ordered In₀.₅Ga₀.₅P (#160), O dopant on a P site (O_P) by ML-r2SCAN with HSE06 band edges (remark: further charges may be stable) -> transition level above valence band (0/-1) 1.24 eV
MgAl₄Se₇ (#31), Li dopant on a Mg site (Li_Mg) by ML-DD-RSH-CAM (remark: further charges may be stable) -> transition level above valence band (0/-1) 1.04 eV
Y₃CoN₄ (#215), antisite N on the Co sublattice (N_Co) by ML-r2SCAN with HSE06 band edges (remark: further charges may be stable) -> transition level above valence band (0/-1) 1.23 eV
BaAl₂Se₄ (#70), Te dopant on a Se site (Te_Se) by ML-HSE06 (remark: further charges may be stable) -> transition level above valence band (0/-1) 3.57 eV
ordered Ga₀.₇₅Al₀.₂₅P (#215), Y dopant on a Ga site (Y_Ga) by ML-r2SCAN with HSE06 band edges (remark: further charges may be stable) -> transition level above valence band (0/-1) 2.44 eV
ordered Al₃.₅In₃.₅SnSe₁₂ (#14), missing In atom (v_In) by ML-HSE06 (remark: further charges may be stable) -> transition level above valence band (0/-1) 0.45 eV
Ba₃P₆O₆N₈ (#147), C dopant on a N site (C_N) by ML-HSE06 (remark: further charges may be stable) -> transition level above valence band (0/-1) 1.45 eV
AgMnSbS₃ (#19), antisite Ag on the Mn sublattice (Ag_Mn) by ML-r2SCAN with HSE06 band edges (remark: further charges may be stable) -> transition level above valence band (0/-1) 0.50 eV
ordered Mg₀.₅Hg₀.₂₅Zn₀.₂₅S (#121), Mn dopant on a Zn site (Mn_Zn) by ML-r2SCAN with HSE06 band edges (remark: further charges may be stable) -> transition level above valence band (0/-1) 3.18 eV
BeBCN₃ (#176), antisite N on the Be sublattice (N_Be) by ML-r2SCAN with HSE06 band edges (remark: further charges may be stable) -> transition level above valence band (0/-1) 1.73 eV
CaCO₃ (#20), missing O atom (v_O) by ML-r2SCAN with HSE06 band edges (remark: further charges may be stable) -> transition level above valence band (0/-1) 5.99 eV
SiO₂ (#20), B dopant on a Si site (B_Si) by ML-HSE06 (remark: further charges may be stable) -> transition level above valence band (0/-1) 1.90 eV
ordered Ge₀.₁₂₅Si₀.₈₇₅ (#215), vanadium dopant on a Ge site by ML-r2SCAN with HSE06 band edges (remark: further charges may be stable) -> transition level above valence band (0/-1) 0.70 eV
AgBi2Se3Cl (P21/m), N on Se's site by ML-HSE06 (remark: further charges may be stable) -> transition level above valence band (0/-1) 0.00 eV
SnF4 (I4/mmm), Sb on Sn's site by ML-HSE06 (remark: further charges may be stable) -> transition level above valence band (0/-1) 4.86 eV
FrK₂Ag₃P₂ (#166), Er dopant on a Fr site (Er_Fr) by ML-HSE06 (remark: further charges may be stable; 4f levels left out) -> transition level above valence band (0/-1) 1.86 eV
Rb₄BaI₆ (#167), missing I atom (v_I) by ML-DD-RSH-CAM (remark: further charges may be stable) -> transition level above valence band (0/-1) 5.45 eV
CoSbSe (#198), missing Sb atom (v_Sb) by ML-r2SCAN with HSE06 band edges (remark: further charges may be stable) -> transition level above valence band (0/-1) 0.69 eV
BiTaO₄ (#15), antisite Bi on the Ta sublattice (Bi_Ta) by ML-HSE06 (remark: further charges may be stable) -> transition level above valence band (0/-1) 0.99 eV
ordered CdTe₀.₅Se₀.₅ (#115), Li dopant on a Cd site (Li_Cd) by ML-r2SCAN+rVV10 with HSE06 band edges (remark: further charges may be stable) -> transition level above valence band (0/-1) 0.04 eV
ZrO₂ (#14), W dopant on a Zr site (W_Zr) by ML-PBE0 (remark: further charges may be stable) -> transition level above valence band (0/-1) 5.07 eV
Si2SeS3 (P1), Se vacancy by ML-r2SCAN+rVV10 with HSE06 band edges (remark: further charges may be stable) -> transition level above valence band (0/-1) 3.03 eV
Ge(SeO₃)₂ (#14), B dopant on a Ge site (B_Ge) by ML-r2SCAN with HSE06 band edges (remark: further charges may be stable) -> transition level above valence band (0/-1) 1.65 eV
Be₃GeS₅ (#20), missing Ge atom (v_Ge) by ML-HSE06 (remark: further charges may be stable) -> transition level above valence band (0/-1) 1.96 eV